Estimates, from a fitted model

ML-estimated coefficient of linear thermal expansion [10⁻⁶ K⁻¹]
Ba2NdNbS6: 13
Al4PtC4: 6.1
Cd5P3O12F: 11
SrNiTe: 16
Si2Pt [Cmce]: 10
Sn0.85As0.15: 17
Ce2HIO7: 14
Na2H: 61